Machine-learning estimates, not calculations

With ML-predicted r²SCAN+rVV10, we obtain for trigonal Co2AlSi2(0001) on an α-Ga(001) substrate a work of separation of 1.87 J/m². Calculations on a film of AgMg(110) on Sn-ended orthorhombic perovskite-structured calcium stannate (010) with ML-predicted r²SCAN+rVV10 (remark: this method failed a lab check: a work of adhesion's change between two substrates) yield a work of separation of 2.08 J/m². Calculations on rhombohedral SrSn2As2(0001) on an orthorhombic tungsten ditelluride (001) substrate with ML-predicted r²SCAN+rVV10 yield a work of separation of 0.32 J/m². Calculations on rock-salt niobium nitride (100) on an orthorhombic Pd3S(111) substrate with ML-predicted r²SCAN+rVV10 yield a work of separation of 2.33 J/m². With ML-predicted r²SCAN+rVV10, we obtain for tetragonal tantalum arsenide (103) on a cubic YMg(110) substrate a work of separation of 2.41 J/m². With ML-predicted r²SCAN+rVV10, we obtain for hexagonal titanium(0001) on a rutile-type iridium oxide (100) substrate a work of separation of 7.37 J/m². With ML-predicted r²SCAN+rVV10, we obtain for P3221 CaIr2P2(10-10) on I41/a CaWO4(112) a work of separation of 1.06 J/m². Calculations on C2/m Hf2Te(001) on Cmcm TaB(001) with ML-predicted r²SCAN+rVV10 yield a work of separation of 2.28 J/m². With ML-predicted r²SCAN+rVV10, we obtain for tetragonal praseodymium oxychloride (001) on a tetragonal Ba4As2O(001) substrate a work of separation of 0.24 J/m². Calculations on Im-3m V(111) on Pm-3m ScAl3(111) with ML-predicted r²SCAN+rVV10 yield a work of separation of 3.34 J/m². With ML-predicted r²SCAN+rVV10, we obtain for cubic calcium(111) on an orthorhombic silver copper sulfide (100) substrate (remark: this method failed a lab check: work of separation) a work of separation of 2.21 J/m². With ML-predicted r²SCAN+rVV10, we obtain for P4/mmm TaRu(111) on Cmcm ZrSi(111) a work of separation of 3.68 J/m². With ML-predicted r²SCAN+rVV10, we obtain for tetragonal MnIr(101) on an orthorhombic titanium digermanide (111) substrate a work of separation of 2.98 J/m². Calculations on rhombohedral calcium carbonate (10-11) on an orthorhombic cadmium diphosphide (110) substrate with ML-predicted r²SCAN+rVV10 yield a work of separation of 0.77 J/m². Calculations on rhombohedral trinickel diselenide (10-11) on an orthorhombic strontium hafnate (010) substrate with ML-predicted r²SCAN+rVV10 (remark: this method failed a lab check: work of separation) yield a work of separation of 0.97 J/m². Calculations on tetragonal BaNb7O9(001) on a cubic vanadium dihydride (111) substrate with ML-predicted r²SCAN+rVV10 yield a work of separation of 0.99 J/m².